These calculated values have been blurred a little, so none is exact.

For a system consisting of a Zn dopant on an Al site complexed with a Hf dopant on an Al site in wurtzite aluminium nitride, the approximate DFT-r2SCAN charge-state transition level (1-/0) referenced to the VBM is 4.71 eV.
Next is the C–vacancy pair moving on the O sublattice in tetragonal tin(II) oxide (P4/nmm, charge state 0), where approximate DFT-HSE06 puts the migration barrier within the (0 0 1) plane at 1.2 eV.
Density functional theory with approximate DFT-r2SCAN puts the energy of the highest-lying transition state in which the impurity atom moves for Se migration by the vacancy mechanism in AlAs (F-43m, zinc-blende, on As's site, paired with a vacancy of As, charge +2) (remark: The guest and the vacancy have formal charges of one sign, so they may repel, and be kept together only by the definition) at about 1.82 eV.
We consider the Sb–vacancy pair moving on the Si sublattice in diamond-cubic elemental silicon (Fd-3m, charge state -1), for which the approximate DFT-HSE06 E_mig for 3D diffusion is 1.64 eV.
As for the copper interstitial at the interface between In0.5Ga0.5P and the GaAs(001) substrate (1.56 x 10^14 cm^-2), the E_seg (relative to bulk In0.5Ga0.5P) with approximate DFT-r2SCAN comes out at about 0.03 eV.
Note on a cubic BAs(111)B/rhombohedral RbHoS2(0001) junction (remark: 4f levels left out): conduction-band offset (BAs minus RbHoS2) with approximate r2SCAN+rVV10 with HSE06 band edges is about -0.87 eV.
